Machine-learning estimates for real and hypothetical materials (not simulated directly):

Sr6TiO8 (Fm-3m), Ta on Ti's site by ML-HSE06 (remark: further charges may be stable) => (+/0) level relative to the valence band maximum 4.1 eV
CaZnSi2O6 (C2/c), Cr on Zn's site by ML-r2SCAN with HSE06 band edges (remark: further charges may be stable) => (+/0) level relative to the valence band maximum 3.8 eV
HfSnGe2O7 (C2), Ge on Hf's site by ML-r2SCAN with HSE06 band edges (remark: further charges may be stable) => (+/0) level relative to the valence band maximum 0.8 eV
wurtzite-stannite Cu2HgSe4Si, cobalt on the copper site by ML-HSE06 (remark: further charges may be stable) => (+/0) level relative to the valence band maximum 0.9 eV
BiRhS (P213), fluorine on the sulfur site by ML-HSE06 (remark: further charges may be stable) => (+/0) level relative to the valence band maximum 0.9 eV
Cd5S4Te (I-4m2), indium on the cadmium site by ML-r2SCAN+rVV10 with HSE06 band edges (remark: further charges may be stable) => (+/0) level relative to the valence band maximum 1.3 eV
SnGe7Te8 (R3m), N on Ge's site by ML-DD-RSH-CAM (remark: further charges may be stable) => (+/0) level relative to the valence band maximum 0.0 eV
NaTaWN4 (Pnma), Dy on Na's site by ML-r2SCAN with HSE06 band edges (remark: further charges may be stable; 4f levels left out) => (+/0) level relative to the valence band maximum 2.3 eV
Mg3O6W (R-3), interstitial hydrogen by ML-DD-RSH-CAM (remark: further charges may be stable) => (+/0) level relative to the valence band maximum 4.8 eV
AsCdPSn (I212121), tin vacancy by ML-r2SCAN+rVV10 with HSE06 band edges (remark: further charges may be stable) => (+/0) level relative to the valence band maximum 0.2 eV
BeGe2Si3As2 (P4/nmm), As on Be's site by ML-HSE06 (remark: further charges may be stable) => (+/0) level relative to the valence band maximum 0.8 eV
LaMoN3 (Cm), zirconium on the lanthanum site by ML-r2SCAN with HSE06 band edges (remark: further charges may be stable) => (+/0) level relative to the valence band maximum 1.9 eV
wurtzite-derived Mg2N3P, nitrogen vacancy by ML-HSE06 (remark: further charges may be stable) => (+/0) level relative to the valence band maximum 3.4 eV
stannite Cu2HgS4Sn, interstitial hydrogen by ML-HSE06 (remark: further charges may be stable) => (+/0) level relative to the valence band maximum 0.7 eV
Mg2Ti3Te8 (P63mc), interstitial H by ML-r2SCAN with HSE06 band edges (remark: further charges may be stable) => (+/0) level relative to the valence band maximum 0.5 eV
Ag2GaLaS4 (I222), sulfur vacancy by ML-r2SCAN with HSE06 band edges (remark: further charges may be stable) => (+/0) level relative to the valence band maximum 0.1 eV